Ca4Zn17Zr9 [P4/mmm, tetragonal] by ML-DFT-r2SCAN -> ε2 at 1 eV excluding the intraband (Drude) term 35
Al3Pt4Sc [Pmma, orthorhombic] by ML-DFT-r2SCAN -> ε2 at 1 eV excluding the intraband (Drude) term 43
Ag9Cu2La6Pd4Tm3 [P4mm, tetragonal] by ML-DFT-r2SCAN -> ε2 at 1 eV excluding the intraband (Drude) term 31
MgMo2Rh2 [P4/mbm, tetragonal] by ML-DFT-r2SCAN -> ε2 at 1 eV excluding the intraband (Drude) term 41